Estimates, from a fitted model

# ML-estimated E_g [eV]; ML-estimated thermal conductivity [W/(m K)]; ML-estimated static relative permittivity; ML-estimated Debye temperature [K]; ML-estimated formation enthalpy [eV/atom]
Ni0.97Nb0.03O 3.72, 18.8, 13, 590, -1.30
Ho2Te4Cd 1.16, 1.24, 14, 160, -1.26
Zn<sub>0.3</sub>Co<sub>2.7</sub>O<sub>4</sub> (zinc cobalt oxide) 1.66, 9.1, 11, 550, -1.37
Mn<sub>2</sub>Sb<sub>2</sub>S<sub>3</sub>O<sub>2</sub> 1.79, 1.78, 29, 250, -1.02
LaScH<sub>7</sub>Pt<sub>2</sub> 1.41, 13.5, 19, 310, -0.59
ZrAgFeS4 1.02, 1.19, 20, 260, -1.02
GaCO<sub>3</sub> [#62] 5.12, 4.86, 9, 560, -1.77
Tl<sub>2</sub>Sb<sub>2</sub>Ir<sub>6</sub>O<sub>15</sub> 1.40, 4.73, 13, 300, -1.00
Si<sub>0.37</sub>Cu<sub>2</sub>Sn<sub>0.63</sub>S<sub>3</sub> 1.39, 1.71, 11, 300, -0.48
Y4GaSbO9 4.02, 1.86, 15, 430, -3.21
Ca<sub>2</sub>CdAs<sub>1.9</sub>Sb<sub>0.1</sub> 1.33, 1.39, 17, 280, -1.01
SrCdSO 2.76, 2.84, 12, 280, -1.93
Sr7H12Cl2 4.11, 2.36, 9, 360, -0.97
PrKSiSe<sub>4</sub> 2.70, 0.90, 11, 190, -1.45
K0.98Rb0.02SmTe2 2.17, 1.69, 12, 180, -1.60
Cs<sub>3</sub>SbRuS<sub>6</sub> 1.35, 0.74, 9, 150, -0.89